compound	symmetry	functional	electron polaron binding [meV]
La2Br3Cl3	Pm, monoclinic	ML-r²SCAN+rVV10 and r²SCAN	202
In2Te3Pd2O13	Imma, orthorhombic	ML-DFT-r2SCAN	101
praseodymium orthotantalate	Fddd, orthorhombic	ML-DFT-r2SCAN	175
Lu5Y3O12	I212121, orthorhombic	ML-DFT-r2SCAN	132
Ag2Al2TePo3	C2	ML-r²SCAN+rVV10 and r²SCAN	3
Sr2BiSbTe6	C2/m, monoclinic	ML-DFT-r2SCAN	11
nickel selenite	P21/m, monoclinic	ML-r²SCAN+rVV10 and r²SCAN	177
Y4GeTe7	P-3m1, trigonal	ML-r²SCAN+rVV10 and r²SCAN	22
Zn6Cd3Hg3Te8S4	I-42m	ML-DFT-r2SCAN	7
Mg4Se3O	Pmm2, orthorhombic	ML-r²SCAN+rVV10 and r²SCAN	41
gallium phosphate	P3121, trigonal	ML-DFT-r2SCAN	157
MnGeBi5SbS12	C2221	ML-r²SCAN+rVV10 and r²SCAN	29
RaLiScTe3	P21/m	ML-r²SCAN+rVV10 and r²SCAN	31
MgTiN2	P63/mmc, hexagonal	ML-DFT-r2SCAN	85
hafnium oxide phosphate	P-4, tetragonal	ML-DFT-r2SCAN	370
Hf2Se3Te	Pmn21	ML-r²SCAN+rVV10 and r²SCAN	27